Estimates, from a fitted model

ML-estimated thermal conductivity [W/(cm K)]
Nd3Se4, 0.022
K4FeI2N7, 0.015
CoSbSe, 0.063
TmHfAgS4, 0.013
CaCs2P2O7, 0.012
OFeSb, 0.051
Fe2AlAu, 0.26
Bi0.5Sb0.5, 0.11
K2PdBr1.44Cl2.56, 0.011
GdHS5N, 0.016
KAs(TeO4)2, 0.020
La2ZnHgS5, 0.008
Sc0.09Al0.91N, 0.12
In2ScTe4, 0.009
Al2SiSe, 0.13
Na2Sn3O7, 0.056
Cu0.55Li0.4InS1.2Te0.8 (I-42d), 0.016
TbPdSb, 0.022
SnTe0.02Se0.98, 0.014
Rb0.96Cs0.04Br, 0.021
Cu3BiSe3, 0.0048
RbNa6Zn6AsSe11, 0.0073
MnTe6Pt3, 0.10
Mg3Tl2O4, 0.036